Estimates, from a fitted model

For each compound: ML-estimated volume per atom [Å³ per atom]; ML-estimated thermal conductivity [W m⁻¹ K⁻¹]; ML-estimated Young's modulus E [GPa]; ML-estimated maximum zone-centre phonon frequency [cm⁻¹]
Er2Cu2GeO7 = 11.87 3.0 172 777
Eu5Ge3 = 29.5 1.4 59 169
Cs6Zn3BBr15 = 36.5 0.36 14.5 440
Mn2P2Li7CN5O8 = 10.40 2.1 93 1542
H2Ba3IOF2 = 21.9 1.5 47.9 1175
Cd0.5Ca0.5BrF = 20.7 1.2 45.9 358
Cu0.8Ag0.2BS2 = 14.90 3.1 138 709
ScCa2C4W = 14.20 9 172 1168
ZrCr3H6Se3O20 = 11.48 2.1 65 2067
RbTi2Br7 = 30.3 0.64 19.2 283
H4PbC3BrS2 = 15.86 1.1 18.1 3106
TmSiIr = 17.26 11 207 364
NaDy3O4 [Pnma] = 13.76 22 177 467
Cu2BiBP2O10 = 11.35 2.5 116 1313
CuH8C6BrSb2 = 13.65 1.9 18.4 3075
KIn3 = 31.0 4.8 33.9 163
Zr12Mo3C16O8Cl11 = 18.49 4.0 61 1432
Mg2MnAl0.8Ga0.2O5 = 10.26 6.0 195 753
DyRhGa = 18.78 15 91 223
LiInNi2 = 13.38 90 112 392
Dy4AlGa12 = 18.94 24 109 258
K5Ti2Ge2PO13 = 14.66 1.6 89 1028
Al4GeO4 [P42/n] = 14.05 6.0 150 761
SrMoTeO6 = 14.84 1.5 71 916